Surrogate-model predictions for known or invented materials:

With ML-r2SCAN+rVV10 with HSE06 band edges, we obtain for the cubic lithium antimonide (110)/tetragonal copper indium diselenide (110) heterointerface a valence band offset (Li3Sb relative to CuInSe2) of 0.80 eV.

Calculations on the orthorhombic neodymium gallate (001)/trigonal BaMg2P2(0001) heterointerface with ML-r2SCAN+rVV10 with HSE06 band edges (remark: 4f levels left out) yield a valence band offset (NdGaO3 relative to BaMg2P2) of -2.91 eV.

Calculations on P3121 Se(10-10) on Fm-3m Rb2Te(110) with ML-r2SCAN+rVV10 with HSE06 band edges yield a valence band offset (Se relative to Rb2Te) of -0.08 eV.

With ML-r2SCAN+rVV10 with HSE06 band edges, we obtain for P63/m LaBr3(10-10) on P63/mmc MoTe2(0001), fit 2 a valence band offset (LaBr3 relative to MoTe2) of -2.65 eV.

With ML-r2SCAN+rVV10 with HSE06 band edges, we obtain for P42/mnm TiO2(100) on P-3m1 HfSe2(0001) a valence band offset (TiO2 relative to HfSe2) of -2.33 eV.

Calculations on I4/mmm Sr3Ti2O7(001) on P3221 SiO2(10-11), fit 2 with ML-r2SCAN+rVV10 with HSE06 band edges yield a valence band offset (Sr3Ti2O7 relative to SiO2) of 1.79 eV.

With ML-r2SCAN+rVV10 with HSE06 band edges, we obtain for the cubic potassium zinc fluoride (110)/hexagonal aluminum nitride (10-10) heterointerface a valence band offset (KZnF3 relative to AlN) of -2.31 eV.

With ML-r2SCAN+rVV10 with HSE06 band edges, we obtain for the hexagonal Sr3GaN3(0001)/orthorhombic rubidium trisulfide (110) heterointerface a valence band offset (Sr3GaN3 relative to Rb2S3) of 0.42 eV.

With ML-r2SCAN+rVV10 with HSE06 band edges, we obtain for the cubic calcium fluoride (110)/cubic lithium zinc phosphide (110) heterointerface, coincidence cell 2 a valence band offset (CaF2 relative to LiZnP) of -6.19 eV.

Calculations on the orthorhombic silicon disulfide (100)/silica(101) (P41212) heterointerface with ML-r2SCAN+rVV10 with HSE06 band edges yield a valence band offset (SiS2 relative to SiO2) of 2.70 eV.

Calculations on Pna21 BiInO3(100) on R-3c InF3(01-12) with ML-r2SCAN+rVV10 with HSE06 band edges yield a valence band offset (BiInO3 relative to InF3) of 3.50 eV.

Calculations on the tetragonal yttrium phosphate (110)/rhombohedral zinc metagermanate (0001) heterointerface with ML-r2SCAN+rVV10 with HSE06 band edges yield a valence band offset (YPO4 relative to ZnGeO3) of -1.06 eV.

Calculations on the cubic lanthanum nitride (100)/cubic barium magnesium tungstate (100) heterointerface with ML-r2SCAN+rVV10 with HSE06 band edges yield a valence band offset (LaN relative to Ba2MgWO6) of 2.20 eV.

With ML-r2SCAN+rVV10 with HSE06 band edges, we obtain for the trigonal silica(10-10)/tetragonal copper gallium sulfide (110) heterointerface a valence band offset (SiO2 relative to CuGaS2) of -3.22 eV.

Calculations on the trigonal CaZn2P2(0001)/tetragonal tin dioxide (100) heterointerface with ML-r2SCAN+rVV10 with HSE06 band edges yield a valence band offset (CaZn2P2 relative to SnO2) of 3.35 eV.

Calculations on Fm-3m PrN(100) on R-3m KLaO2(10-14), fit 2 with ML-r2SCAN+rVV10 with HSE06 band edges (remark: 4f levels left out) yield a valence band offset (PrN relative to KLaO2) of 2.34 eV.

With ML-r2SCAN+rVV10 with HSE06 band edges, we obtain for the cubic sodium selenide (111)/cubic lead selenide (100) heterointerface a valence band offset (Na2Se relative to PbSe) of -1.23 eV.

Calculations on the orthorhombic scandium(III) sulfide (001)/cubic barium metasilicate (110) heterointerface with ML-r2SCAN+rVV10 with HSE06 band edges yield a valence band offset (Sc2S3 relative to BaSiO3) of 1.75 eV.

Calculations on the rhombohedral barium hexafluorogermanate (01-12)/trigonal SrMg2As2(0001) heterointerface with ML-r2SCAN+rVV10 with HSE06 band edges yield a valence band offset (BaGeF6 relative to SrMg2As2) of -6.74 eV.

With ML-r2SCAN+rVV10 with HSE06 band edges, we obtain for the hexagonal gadolinium indate (10-10)/monoclinic scandium tantalate (010) heterointerface (remark: 4f levels left out) a valence band offset (GdInO3 relative to ScTaO4) of 0.66 eV.

With ML-r2SCAN+rVV10 with HSE06 band edges, we obtain for Pm-3m Sr3BiN(110) on Fm-3m MgO(100) a valence band offset (Sr3BiN relative to MgO) of 4.45 eV.

With ML-r2SCAN+rVV10 with HSE06 band edges, we obtain for the rhombohedral RbLuSe2(10-11)/cubic germanium(110) heterointerface, coincidence cell 2 a valence band offset (RbLuSe2 relative to Ge) of -1.50 eV.

With ML-r2SCAN+rVV10 with HSE06 band edges, we obtain for Pnma BaCu2S2(001) on R3m BaTiO3(11-20) a valence band offset (BaCu2S2 relative to BaTiO3) of 2.77 eV.

Calculations on the cubic calcium fluoride (111)/trigonal palladium thiophosphate (0001) heterointerface with ML-r2SCAN+rVV10 with HSE06 band edges yield a valence band offset (CaF2 relative to Pd3P2S8) of -2.37 eV.